Surrogate-model predictions

Crystal & Method & Remark & Work of separation [J/m^2] \\
\hline
TiRu(111) (Pm-3m) on top of Re(0001) (P63/mmc) & surrogate r2SCAN+rVV10 & - & 4.75 \\
Co(110) (Fm-3m) on top of MgGeO3(11-1) (C2/c) & surrogate r2SCAN+rVV10 & this method failed a lab check: work of separation & 1.13 \\
Pd3B(001) (Pnma) on top of Zr5Te4(100) (I4/m) & surrogate r2SCAN+rVV10 & - & 1.51 \\
Pm-3m TiTc(111) on F-43m AlP(111)B & surrogate r2SCAN+rVV10 & this method failed a lab check: work of separation & 3.85 \\
TiO(001) (C2/m) on top of ScPt(111) (Pm-3m) & surrogate r2SCAN+rVV10 & - & 2.18 \\
Fe4N(111) (Pm-3m) on top of Ru(10-10) (P63/mmc) & surrogate r2SCAN+rVV10 & - & 5.17 \\
ThNi2(0001) (P6/mmm) on top of LaCu2(10-11) (P6/mmm) & surrogate r2SCAN+rVV10 & - & 3.24 \\
SrHg(110) (Pm-3m) on top of Pt2B(0001) (P63/mmc) & surrogate r2SCAN+rVV10 & - & 2.82 \\
LaLuO3(100) (Pnma) on top of Ge3N4(10-10) (P31c) & surrogate r2SCAN+rVV10 & - & 2.3 \\
MgPd(110) (Pm-3m) on top of BP(100) (F-43m) & surrogate r2SCAN+rVV10 & this method failed a lab check: work of separation & 2.59 \\
WN(10-10) (P-6m2) on top of ScGe(001) (Cmcm) & surrogate r2SCAN+rVV10 & - & 1.65 \\
P63/mmc WB2(0001) on P-3m1 La2O2S(01-11) & surrogate r2SCAN+rVV10 & this method failed a lab check: work of separation & 1.71 \\